Estimates from a network trained on simulations for possibly hypothetical materials

crystal, theory, remark, valence offset (film less substrate) [eV]
"P-3m1 CaMg2As2(0001) on P-3m1 Pr2O3(0001), fit 2", ML-r²SCAN+rVV10 with HSE06 band edges, 4f levels left out, 2.88
BaMg2Bi2(0001) on YF3(010), ML-r²SCAN+rVV10 with HSE06 band edges, -, 7.04
LiF(100) on CuCrO2(1-102), ML-r²SCAN+rVV10 with HSE06 band edges, -, -5.00
"cubic C(110) on BP(111)A, lattice match 2", ML-r²SCAN+rVV10 with HSE06 band edges, -, -0.34
CaSb2O6(10-11) on Ag3PSe4(010), ML-r²SCAN+rVV10 with HSE06 band edges, -, -2.83
"cubic CdS(110) on BaO(100), lattice match 2", ML-r²SCAN+rVV10 with HSE06 band edges, -, -0.28
Rb2O(111) on Nd2O2S(01-11), ML-r²SCAN+rVV10 with HSE06 band edges, 4f levels left out, 2.45
ZrSiO4(100) on rhombohedral Al2O3(0001), ML-r²SCAN+rVV10 with HSE06 band edges, -, -0.97